formula  symmetry  method  result
tetragonal Mg₂₁Fe₂Ni₄₂B₁₄  P4/mbm  ML-DFT (r2SCAN)  ε_2^inter(1.5 eV) 24.1
rhombohedral Nb₂Ru₃Sb₂  R3m  ML-r2SCAN shifted to the HSE06 gap with spin–orbit coupling  predicted E_onset − E_g 0.723 eV
Hf3V  Cmcm  ML-DFT (r2SCAN)  maximum spin moment within an atomic sphere 2.08 Bohr magnetons
MgNi6Te4  P3m1  ML-DFT (r2SCAN)  optical absorption per unit volume of a small spherical particle in water between 700 and 1350 nm 7.31 μm²/μm³